Estimates, from a fitted model

Columns: ML-estimated fundamental gap [eV]; ML-estimated bulk modulus [GPa]; ML-estimated highest phonon frequency [meV]; ML-estimated thermal conductivity [W/mK]
BaLa<sub>0.96</sub>Sm<sub>0.04</sub>AlS<sub>4</sub>: 3.6 48.1 56.4 0.97
GaP<sub>0.8</sub>Sb<sub>0.2</sub>: 1.8 80 45.8 15.3
orthorhombic EuDyAg<sub>0.25</sub>Cu<sub>0.75</sub>Se<sub>3</sub> (Pnma, orthorhombic): 1.7 51 24.3 1.03
CdAgSbTe<sub>4</sub>: 0.52 27.7 21.7 0.55
Ga0.94Al0.06N: 3.4 201 88.9 43.6
In<sub>0.67</sub>Ga<sub>0.33</sub>N: 1.5 146 82.3 31.4
orthorhombic CuF<sub>6</sub>N<sub>2</sub>Br<sub>2</sub> (Cmcm, orthorhombic): 2.7 9.8 149 1.15
trigonal Cs<sub>3</sub>Ru<sub>2</sub>Cl<sub>5.4</sub>Br<sub>3.6</sub> (P-3m1, trigonal): 1.6 13.1 43.2 0.70
Si<sub>2.82</sub>Sn<sub>0.18</sub>P: 1.0 73 66.8 8.9
AlTa<sub>4</sub>S<sub>8</sub>: 0.34 112 60.8 2.76
KPr<sub>0.94</sub>Bi<sub>0.06</sub>Se<sub>2</sub>O<sub>8</sub>: 4.4 54 111 1.80
Sr<sub>6</sub>Sm<sub>2</sub>HfS<sub>11</sub>: 2.5 55 44.8 0.87
Yb<sub>2</sub>LuCoO<sub>6</sub>: 2.8 169 82.7 3.37
AgCl<sub>2</sub>: 2.3 26.0 40.2 0.78
Li2Y4Al2SiS12: 3.3 64 68.7 1.35
Bi2Se2.6S0.4: 0.38 43.0 25.1 0.90
Mo<sub>0.96</sub>W<sub>0.04</sub>Te<sub>2</sub>: 0.9 38.0 36.2 15.9
orthorhombic BaSnS<sub>3</sub> (Pnma, orthorhombic): 1.6 55 42.4 1.05
Cs<sub>2</sub>Ge(PtS<sub>3</sub>)<sub>2</sub>: 2.0 19.5 52.4 1.43
GaN<sub>0.91</sub>Sb<sub>0.09</sub>: 1.9 173 85.1 25.8
Cd<sub>0.95</sub>Fe<sub>0.05</sub>O: 2.4 147 47.5 5.4
BaW<sub>0.01</sub>Mo<sub>0.99</sub>As<sub>2</sub>O<sub>8</sub>: 3.0 49.5 123 1.86
BaNb<sub>2</sub>Pb<sub>3</sub>O<sub>9</sub>: 3.3 67 101 1.18
Rb<sub>2</sub>BaNb<sub>2</sub>S<sub>11</sub>: 2.1 19.8 62.8 0.84
BaZrS<sub>0.69</sub>Se<sub>2.31</sub>: 1.4 60 41.4 0.93
HfAg<sub>2</sub>PbS<sub>4</sub>: 1.4 53 40.9 0.474
CdS<sub>4</sub>Sb<sub>2</sub>: 1.8 27.8 41.0 0.99
ZnBiSeO: 1.1 68 56.5 1.20
Cr<sub>1.77</sub>Ga<sub>0.23</sub>O<sub>3</sub>: 3.2 229 85.9 8.4
Pb<sub>0.8</sub>Eu<sub>0.2</sub>Te<sub>0.55</sub>Se<sub>0.35</sub>S<sub>0.1</sub>: 0.61 42.4 16.9 0.58
Ba(Al<sub>15</sub>S<sub>23</sub>)<sub>2</sub>: 3.9 70 63.2 2.29
Eu0.75Mg0.25Se: 2.1 49.8 24.7 1.70